Estimated by a model fitted to DFT

When Cmcm Pd3S(110) on Fm-3m CdF2(110) is calculated with ML-estimated r²SCAN+rVV10 (remark: this method failed a lab check: work of separation), the work of separation is 0.86 J/m².

We ran ML-estimated r²SCAN+rVV10 on Pbam Bi2Al4O9(001) on P42/nmc Zn3P2(001) and found that its work of separation is 0.71 J/m².

When orthorhombic strontium pyroniobate (010) with a tetragonal yttrium disilicide (001) overlayer is calculated with ML-estimated r²SCAN+rVV10 (remark: this method failed a lab check: work of separation), the work of separation is 0.52 J/m².

We ran ML-estimated r²SCAN+rVV10 on trigonal SrMg₂Sb₂(101̄1) with a trigonal dititanium oxide (101̄0) overlayer (remark: this method failed a lab check: work of separation) and found that its work of separation is 1.73 J/m².

We ran ML-estimated r²SCAN+rVV10 on orthorhombic copper germanium telluride (010) with a hexagonal palladium monotelluride (101̄0) overlayer and found that its work of separation is 0.91 J/m².

When P6/mmm LaGa2(0001) on P4/mmm TiAl(001) is calculated with ML-estimated r²SCAN+rVV10, the work of separation is 3.66 J/m².

We ran ML-estimated r²SCAN+rVV10 on cubic lithium telluride (111) with a MgCu2-type HfMo₂(111) overlayer (remark: this method failed a lab check: work of separation) and found that its work of separation is 1.32 J/m².

We ran ML-estimated r²SCAN+rVV10 on tetragonal CsAgO(110) with a hexagonal calcium monophosphide (101̄0) overlayer and found that its work of separation is 0.9 J/m².

When Im-3m Nb(111) on P63/mmc Ho(0001) is calculated with ML-estimated r²SCAN+rVV10, the work of separation is 3.37 J/m².

When a film of cobalt(0001) on potassium tantalate (110) is calculated with ML-estimated r²SCAN+rVV10 (remark: this method failed a lab check: a work of adhesion's change between two substrates), the work of separation is 1.12 J/m².

We ran ML-estimated r²SCAN+rVV10 on tetragonal magnesium silicon arsenide (001) with a cubic SrTl(110) overlayer (remark: this method failed a lab check: work of separation) and found that its work of separation is 1.35 J/m².

We ran ML-estimated r²SCAN+rVV10 on Cmcm ZrSi(001) on P-3m1 MgBr2(0001) (remark: this method failed a lab check: work of separation) and found that its work of separation is 0.34 J/m².

We ran ML-estimated r²SCAN+rVV10 on cubic LuPd(111) with a cubic SrPd₂(111) overlayer and found that its work of separation is 2.43 J/m².

We ran ML-estimated r²SCAN+rVV10 on full-Heusler Co₂MnSn(111) with a tetragonal copper dialuminide (110) overlayer and found that its work of separation is 3.97 J/m².

When Fm-3m NaCl(110) on R-3m KNdTe2(10-14) is calculated with ML-estimated r²SCAN+rVV10, the work of separation is 0.37 J/m².

We ran ML-estimated r²SCAN+rVV10 on tetragonal barium titanate (100) with a tetragonal Ba₂ZnN₂(001) overlayer and found that its work of separation is 3.11 J/m².

When cubic MgPd(110) with a γ-Ni(100) overlayer is calculated with ML-estimated r²SCAN+rVV10, the work of separation is 3.24 J/m².

We ran ML-estimated r²SCAN+rVV10 on orthorhombic yttrium monosilicide (010) with a face-centered cubic aluminum(100) overlayer and found that its work of separation is 1.79 J/m².

When sillenite-type Bi₁₂GeO₂₀(110) with a cubic LaPb₃(110) overlayer is calculated with ML-estimated r²SCAN+rVV10 (remark: this method failed a lab check: work of separation), the work of separation is 1.57 J/m².

We ran ML-estimated r²SCAN+rVV10 on TiN(001) on MoB(110) (α-MoB structure) (remark: this method has passed no lab check, and failed one on pairs that react) and found that its work of separation is 1.9 J/m².

When P63/mmc CaIn2P2(0001) on Fm-3m Li2Se(111) is calculated with ML-estimated r²SCAN+rVV10, the work of separation is 0.61 J/m².

When orthorhombic scandium aluminate (100) with a tetragonal cadmium tin arsenide (110) overlayer is calculated with ML-estimated r²SCAN+rVV10, the work of separation is 0.58 J/m².

When face-centered cubic palladium(100) with a body-centered cubic molybdenum(110) overlayer is calculated with ML-estimated r²SCAN+rVV10, the work of separation is 5.02 J/m².

When cubic barium fluoride (111) with a tetragonal tantalum phosphide (103) overlayer is calculated with ML-estimated r²SCAN+rVV10 (remark: this method failed a lab check: work of separation), the work of separation is 0.7 J/m².

We ran ML-estimated r²SCAN+rVV10 on tetragonal barium titanate (100) with a tetragonal zinc tin arsenide (110) overlayer and found that its work of separation is 0.65 J/m².

We ran ML-estimated r²SCAN+rVV10 on P21212 Pd7Se4(100) on Fd-3m Ca2Ta2O7(100) (remark: this method failed a lab check: work of separation) and found that its work of separation is 0.82 J/m².

We ran ML-estimated r²SCAN+rVV10 on hexagonal Nb₃S₄(112̄0) with a hexagonal lanthanum(0001) overlayer and found that its work of separation is 2.04 J/m².

We ran ML-estimated r²SCAN+rVV10 on hexagonal tungsten carbide (101̄0) with a trigonal Ni₂In₃(011̄1) overlayer and found that its work of separation is 2.62 J/m².

We ran ML-estimated r²SCAN+rVV10 on cubic MgPd(111) with a MgCu2-type HfMo₂(111) overlayer and found that its work of separation is 3.62 J/m².

We ran ML-estimated r²SCAN+rVV10 on Ca(111) on Ga2O3(11−20) (corundum structure) (remark: this method failed a lab check: a work of adhesion's change between two substrates) and found that its work of separation is 3 J/m².

We ran ML-estimated r²SCAN+rVV10 on tetragonal ditungsten boride (001) with a tetragonal CoPt(001) overlayer and found that its work of separation is 6.24 J/m².

We ran ML-estimated r²SCAN+rVV10 on CuAu(101) on Sn-ended Zr2SnC(0001) (211 MAX structure) (remark: this method has passed no lab check, and failed one on pairs that react) and found that its work of separation is 2.25 J/m².